Machine-learning estimates

ML-DFT (r2SCAN) gives the (101) face of Ca₃Pd₃In in Pnma, #62 an electron work function of 2.86 eV.
ML-DFT (r2SCAN) gives the (010) face of MgVSi₂O₆ in C2/c, #15 an E_vac − E_VBM of 3.82 eV.
ML-HSE06+SOC predicts that an In₀.₇₅Ga₀.₂₅As₀.₅P₀.₅/In₀.₂₅Al₀.₁₂₅Ga₀.₆₂₅P heterostructure grown on GaSb(001) (remark: this method failed a lab check) has a ΔEc (In₀.₂₅Al₀.₁₂₅Ga₀.₆₂₅P relative to In₀.₇₅Ga₀.₂₅As₀.₅P₀.₅) of 0.34 eV.
ML-r2SCAN with hybrid band edges predicts that a 4H-SiC channel with an amorphous La₀.₉Sc₀.₁O₁.₅ dielectric (remark: a learned potential made the glass; this method failed a lab check) has a ΔEc (La₀.₉Sc₀.₁O₁.₅ relative to 4H-SiC) of 0.14 eV.
ML-r2SCAN+rVV10 with HSE06 band edges predicts that a TaS₂(0001)/TmOI(001) stack (remark: this method failed a lab check; 4f levels left out) has a barrier height ΦBn of 3.39 eV.
ML-DFT (r2SCAN) gives CaCd₂Si₅P₂O₁₈ in C2/c, #15 an electronic contribution to the dielectric constant of 2.68.
ML-r2SCAN+rVV10 predicts that CsCdAlTe3 in C2221 has a predicted band gap of 2.21 eV.
ML-HSE06+SOC predicts that a ZnTe/Cd₀.₅₆₂₅Zn₀.₄₃₇₅Te heterostructure grown on InP(001) (remark: this method failed a lab check) has a ΔEc (Zn₀.₄₃₇₅Cd₀.₅₆₂₅Te relative to ZnTe) of -0.49 eV.
ML-DFT (r2SCAN) predicts that YCu2Ge2 in I4/mmm has an orientation-averaged linear expansion coefficient α(300 K) of 13.7 ×10⁻⁶ K⁻¹.
ML-r2SCAN+rVV10 predicts that RbDyO₂(0001) on BiO₂(111) (remark: this method failed a lab check) has a W_sep of 0.71 J/m^2.
ML-r2SCAN+rVV10 gives MgRhZn6 in P6/mmm a compression modulus of 107 GPa.
ML-DFT (r2SCAN) gives a neutral O vacancy in Nd2Ta3BiO12 in P212121 (O-rich) a formation energy of 4.88 eV.
ML-r2SCAN+rVV10 with HSE06 band edges gives the point defect V_In in ordered InTe₀.₅S₂.₅ in Pnma, #62 (at the allowed chemical potentials that minimize its formation energy) (remark: further charges may be stable) a formation energy ΔEf with the Fermi level at the center of the bandgap of 1.05 eV.
ML-HSE06+SOC predicts that a Mg₀.₈₁₂₅Hg₀.₁₈₇₅Se/In₀.₈₇₅Ga₀.₁₂₅As₀.₆₂₅P₀.₃₇₅ heterostructure grown on AlSb(001) (remark: this method failed a lab check) has a ΔEc (In₀.₈₇₅Ga₀.₁₂₅As₀.₆₂₅P₀.₃₇₅ relative to Hg₀.₁₈₇₅Mg₀.₈₁₂₅Se) of -0.65 eV.
ML-DFT (r2SCAN) predicts that ScSb on 3C-SiC(110) has an interfacial energy of 2.22 J/m^2.
ML-DFT (r2SCAN) gives Hf₃Si in contact with amorphous ZrO₂ (remark: a learned potential made the glass) a work of separation W_sep without relaxation of 3.91 J/m^2.
ML-r2SCAN+rVV10 with HSE06 band edges predicts that a Cu(111)/SnO₂(110) stack has a barrier height ΦBn of -0.15 eV.
ML-DFT (r2SCAN) predicts that Mg₂ZrZn in Fm3̄m, #225 (remark: without LO-TO splitting) has a highest-frequency Γ mode without LO–TO splitting of 262 1/cm.
ML-DFT (r2SCAN) predicts that the (101̄1) face of CaLa₂Co₉ in R3̄m, #166 has an electron work function of 2.58 eV.
ML-r2SCAN+rVV10 gives melt-quenched amorphous Si–Al–B–O–N (33.3 at.% Si, 3.1 at.% Al, 2.7 at.% B, 31.6 at.% O and 29.2 at.% N) (remark: a learned potential made the glass) a ΔE_form of -1.94 eV/atom.
ML-r2SCAN+rVV10 gives the (101̄7) face of Fe₃Rh₃Pt₂ in R3̄m, #166 an electron work function of 4.92 eV.
ML-r2SCAN with HSE06's shift gives melt-quenched amorphous GeSbSe (atomic ratio Ge:Sb:Se = 10:8:82) (remark: a learned potential made the glass; this method failed a lab check) a predicted Tauc optical gap of 1.50 eV.
ML-DFT (r2SCAN) predicts that CsTlIrF₆ in P312, #149 has an effective mass of holes of 18.9 m0.
ML-r2SCAN+rVV10 gives two-layer TaTe₄I (remark: this method failed a lab check) a work of separation W_sep of 0.289 J/m^2.